{"compound": "Pd₃AgGe", "space_group": "No. 57", "method": "ML-r²SCAN", "bare conduction-electron plasma energy Ep [eV]": 4.62}
{"compound": "YMn2GeSi", "space_group": "I4/mmm", "method": "ML-r²SCAN", "bare conduction-electron plasma energy Ep [eV]": 2.39}
{"compound": "YbSi₂B₂Os", "space_group": "No. 55", "method": "ML-r²SCAN", "bare conduction-electron plasma energy Ep [eV]": 2.13}
{"compound": "Ti₂NbSc₆", "space_group": "No. 21", "method": "ML-r²SCAN", "bare conduction-electron plasma energy Ep [eV]": 2.06}
{"compound": "Ti₂Ru₃Zn", "space_group": "No. 123", "method": "ML-r²SCAN", "bare conduction-electron plasma energy Ep [eV]": 5.23}
{"compound": "SrMg₂Al₉", "space_group": "No. 166", "method": "ML-r²SCAN", "bare conduction-electron plasma energy Ep [eV]": 6.06}
{"compound": "SrCa₄Rh₅", "space_group": "No. 123", "method": "ML-r²SCAN", "bare conduction-electron plasma energy Ep [eV]": 5.63}
{"compound": "SrAu6Sb2", "space_group": "P4/mmm", "method": "ML-r²SCAN", "bare conduction-electron plasma energy Ep [eV]": 4.94}
{"compound": "LaW8Si2", "space_group": "C2/m", "method": "ML-r²SCAN", "bare conduction-electron plasma energy Ep [eV]": 3.15}
{"compound": "Mg₅Sc₂₀Al₁₀Zn₂Au₃", "space_group": "No. 166", "method": "ML-r²SCAN", "bare conduction-electron plasma energy Ep [eV]": 1.92}
{"compound": "V6CN3", "space_group": "R3", "method": "ML-r²SCAN", "bare conduction-electron plasma energy Ep [eV]": 3.06}
{"compound": "HfZr₃Cu₄Pd₇Pt₅", "space_group": "No. 156", "method": "ML-r²SCAN", "bare conduction-electron plasma energy Ep [eV]": 3.48}
{"compound": "Li₂Ga", "space_group": "No. 63", "method": "ML-r²SCAN", "bare conduction-electron plasma energy Ep [eV]": 5.54}
{"compound": "Co₂TiSi", "space_group": "No. 62", "method": "ML-r²SCAN", "bare conduction-electron plasma energy Ep [eV]": 1.63}
{"compound": "Ni2RuGe", "space_group": "P4/mmm", "method": "ML-r²SCAN", "bare conduction-electron plasma energy Ep [eV]": 4.11}
{"compound": "Mg₃InSn₄", "space_group": "No. 123", "method": "ML-r²SCAN", "bare conduction-electron plasma energy Ep [eV]": 8.33}